Surrogate-model predictions for possibly hypothetical materials

At the ML-r2SCAN, quasi-harmonic to first order level, Mg3Li15N7 (P3m1) shows a mean linear thermal expansion at 300 K by r2SCAN of 19.1 10⁻⁶/K. According to ML-r²SCAN, V2Si (I4/mcm) has a mean linear thermal expansion at 300 K of 7.2 ppm/K. At the ML-r2SCAN, quasi-harmonic to first order level, Ta3TiSi2 (Cmm2) shows a mean linear thermal expansion at 300 K by r2SCAN of 6.2 10⁻⁶/K. According to ML-r2SCAN, quasi-harmonic to first order, BeSb2Mo2As (P4/mmm) has a mean linear thermal expansion at 300 K by r2SCAN of 8.7 10⁻⁶/K. According to ML-r2SCAN, quasi-harmonic to first order, K4ZnSeO2 (P-1) has a mean linear thermal expansion at 300 K by r2SCAN of 25.9 10⁻⁶/K. At the ML-r2SCAN+rVV10, quasi-harmonic to first order level, SrCu2S2 (Pnma) shows a mean linear thermal expansion at 300 K by r2SCAN of 17.1 10⁻⁶/K. According to ML-r2SCAN+U, Mo7Gd7O30 (R-3) has a mean linear thermal expansion at 300 K of 7.6 ppm/K. According to ML-r2SCAN, quasi-harmonic to first order, MoLi3 (Pm-3n) has a mean linear thermal expansion at 300 K by r2SCAN of 25.7 10⁻⁶/K.